Surrogate-model predictions

ferroelectric orthorhombic hafnium oxide, Mg(Hf)–W(Hf) complex | ML-HSE06 (remark: shallow levels aren't counted) | transition level above valence band (-5/-6) 5.69 eV